Estimated by a model fitted to DFT

At the ML-r2SCAN+rVV10 level, C2/m Ta2Te3(20-1) on Cmcm Pd3Te2(110) shows a work of separation of 0.56 J m⁻².

According to ML-r2SCAN+rVV10, P63/mmc Re(0001) on P4/mmm MnAl(001) has a work of separation of 4.6 J m⁻².

According to ML-r2SCAN+rVV10, P63/mmc C(0001) on Pm-3n Nb3Sn(111) has a work of separation of 1 J m⁻².

According to ML-r2SCAN+rVV10, a film of indium niobate (010) (P2/c) on hafnium oxide (001) (Pbca) has a work of separation of 2.44 J m⁻².

At the ML-r2SCAN+rVV10 level, Fd-3m ZnGa2O4(111) on P63/mmc MoTe2(0001) shows a work of separation of 0.63 J m⁻².

At the ML-r2SCAN+rVV10 level, a film of bismuth ruthenate (111) (Fd-3m) on zinc sulfide (111)A (F-43m) (remark: this method failed a lab check: work of separation) shows a work of separation of 1.3 J m⁻².

At the ML-r2SCAN+rVV10 level, a film of antimony selenide (100) (Pnma) on PbBi$_{2}$S$_{4}$(001) (Pnma) shows a work of separation of 0.47 J m⁻².

According to ML-r2SCAN+rVV10, Pmmn RuB2(110) on Pna21 MgGeN2(010) (remark: this method failed a lab check: work of separation) has a work of separation of 2.64 J m⁻².

At the ML-r2SCAN+rVV10 level, a film of triiron aluminide (100) (Fm-3m) on bismuth oxyselenide (103) (I4/mmm) (remark: this method failed a lab check: work of separation) shows a work of separation of 2.05 J m⁻².

According to ML-r2SCAN+rVV10, a film of magnesium germanide (110) (Fm-3m) on silver indium sulfide (101) (I-42d) has a work of separation of 1.29 J m⁻².

At the ML-r2SCAN+rVV10 level, Im-3m W(110) on Pnma PrScO3(100) (remark: this method failed a lab check: work of separation) shows a work of separation of 2.18 J m⁻².

At the ML-r2SCAN+rVV10 level, P42/nmc HgI2(001) on Immm RbO(001) shows a work of separation of 0.3 J m⁻².

According to ML-r2SCAN+rVV10, a film of potassium magnesium fluoride (110) (Pm-3m) on zinc tin arsenide (110) (I-42d) has a work of separation of 0.72 J m⁻².

According to ML-r2SCAN+rVV10, P63/mmc NiAs(10-11) on C2/c GdNbO4(010) (remark: this method failed a lab check: work of separation) has a work of separation of 0.88 J m⁻².

According to ML-r2SCAN+rVV10, Fm-3m ZrO2(110) on R-3m B6O(01-12) has a work of separation of 2.75 J m⁻².

At the ML-r2SCAN+rVV10 level, a film of tellurium trioxide (0001) (R-3c) on disilicon dinitride oxide (010) (Cmc2$_{1}$) shows a work of separation of 3.03 J m⁻².